Surrogate-model predictions

corundum (Al2O3), vacancy on the Al site next to the Al vacancy
functional: estimated HSE06
pair binding energy (v_Al(-1) + v_Al(0) → v_Al–v_Al(-1)): 1.37 eV

4H-SiC, Cl on Si's site next to N on C's site
functional: ML-predicted HSE06
remark: shallow levels aren't counted
location of ε(-1/-2) above the valence band edge: 3.11 eV

diamond (C), Cl_C substitutional defect and Be on the C sublattice side by side
functional: ML-estimated HSE06
pair binding energy (Be_C(-1) + Cl_C(+3) → Be_C–Cl_C(+2)): 5.02 eV

bixbyite In2O3, complex of silicon replacing an oxygen atom and tin replacing an indium atom
functional: ML-estimated HSE06
remark: shallow levels aren't counted
+3/+1 charge-state transition energy above the VBM: 1.75 eV

zinc-blende GaAs, substitutional Ga on the As site and the C_As substitutional defect on neighbouring sites
functional: ML-predicted HSE06
remark: shallow levels aren't counted
ε(0/-1) above the valence band maximum: 0.44 eV

monoclinic HfO2 (P21/c), first-neighbour pair formed by the Se-on-O substitution and a single Fe atom replacing Hf
functional: estimated HSE06
reaction energy gain for Fe_Hf(0) + Se_O(+2) → Fe_Hf–Se_O(+2): 2.03 eV

monoclinic ZrO2, Be_Zr-Mg_Zr complex
functional: ML-predicted HSE06
energy released by the reaction Be_Zr(-2) + Mg_Zr(-2) → Be_Zr–Mg_Zr(-4): -0.42 eV

bulk 2H-WS2, Sc on W's site next to Ta on W's site
functional: ML-predicted HSE06
binding energy (positive if they attract) (Sc_W(-1) + Ta_W(-1) → Sc_W–Ta_W(-2)): -0.6 eV

germanium, Ni interstitial adjacent to the Li interstitial
functional: estimated HSE06
binding energy for Li_i(+1) + Ni_i(0) → Li_i–Ni_i(+1): 0.11 eV

rhombohedral LaAlO3, single Mo atom replacing Al directly beside As at a site normally held by Al
functional: ML-estimated HSE06
remark: shallow levels aren't counted
transition level above valence band (+1/0): 4 eV

cubic Y2O3, substitutional boron on the yttrium sublattice next to a H_i interstitial
functional: ML-estimated HSE06
stabilization energy of the pair in B_Y(0) + H_i(+1) → B_Y–H_i(+1): 1.07 eV

rock-salt MgO, Al on Mg's site next to Sn on Mg's site
functional: surrogate HSE06
remark: shallow levels aren't counted
0/-1 level, VBM-referenced: 6.24 eV

beta-Ga2O3, Be on Ga's site next to interstitial Na
functional: ML-predicted HSE06
Fermi-level-dependent binding energy at the conduction band's bottom: 1.05 eV

SrTiO3 (I4/mcm), mobile interstitial Zr with charge +2, tetragonal
functional: ML-predicted HSE06
activation energy for migration: 1.94 eV

wurtzite GaN, nearest-neighbor pair of Re at a Ga site and Cd at a Ga site
functional: ML-HSE06
remark: shallow levels aren't counted
+1/0 charge-state transition energy above the VBM: 2.04 eV

In0.5Ga0.5As, with In and Ga in alternate (001) planes (the real alloy is mostly random), S on the As sublattice paired with the Ti_In substitutional defect at nearest-neighbour distance
functional: ML-HSE06
remark: shallow levels aren't counted
transition level above valence band (+2/0): 0.52 eV

wurtzite AlN (P63mc), extra Na atom between lattice sites and one N atom in an interstitial position side by side
functional: ML-HSE06
remark: shallow levels aren't counted
transition level above valence band (+1/0): 1.95 eV

zinc-blende ZnS (F-43m), Si at a site normally held by S in the first coordination shell of substitutional C on the S site
functional: ML-estimated HSE06
energy gain upon C_S(-1) + Si_S(0) → C_S–Si_S(-1): 1.07 eV

Y3Al5O12, Cu atom at an interstitial site in charge state 0, garnet
functional: ML-estimated HSE06
kinetic barrier to long-range diffusion: 0.36 eV

molybdenite (MoS2) (P63/mmc), complex of Al substituting for Mo and O in place of one S atom
functional: estimated HSE06
fixed-charge binding energy (q = -1): 0.41 eV

silicon, Te substituting for Si beside Ag substituting for Si
functional: surrogate HSE06
remark: shallow levels aren't counted
ε(+2/+1) − E_V: 0.03 eV

bixbyite Sc2O3, Na at a Sc site paired with a N_i interstitial
functional: ML-HSE06
energy released by the reaction Na_Sc(-2) + N_i(-2) → Na_Sc–N_i(-4): -0.9 eV

ZnTe, He atom at an interstitial site with charge 0, zinc-blende
functional: ML-predicted HSE06
migration barrier: 0.61 eV

wurtzite BeO, substitutional Hf on the Be site immediately neighbouring K at an interstitial site
functional: ML-predicted HSE06
complex binding energy with E_F at the valence band's top: -1.25 eV